Zr3Nb6C8 (P-31m)
functional: ML-r²SCAN
ω_p: 3.47 eV

NaZnPbF5 (P63/m)
functional: ML-r²SCAN
bulk modulus B_0: 52 GPa

CoZn2In (Pnma)
functional: ML-r²SCAN
electron-phonon resistivity at 300 K: 50 μΩ-cm

B2CrInO6 (R-3, No. 148)
functional: ML-r2SCAN+U
hole eff. mass: 3.24 m₀